Machine-learning estimates, not calculations

* wurtzite AlN (space group P63mc), Sc substituting for Al and interstitial Mn side by side: ML-HSE06 E_B (neutral) 0.43 eV
* zinc-blende AlAs, interstitially diffusing Si carrying total charge 0: ML-r2SCAN energy barrier for diffusion (excluding formation) 0.98 eV
* beta-Si3N4, zinc substituting for silicon next to a vacancy on the silicon site: surrogate HSE06 (remark: shallow levels aren't counted) ε(-1/-2) − E_V 1.82 eV
* α-quartz SiO2, nearest-neighbor pair of a vacant Si site and Al substituting for Si: ML-HSE06 binding energy (positive if they attract) (Al_Si(-1) + v_Si(-4) → Al_Si–v_Si(-5)) -2.17 eV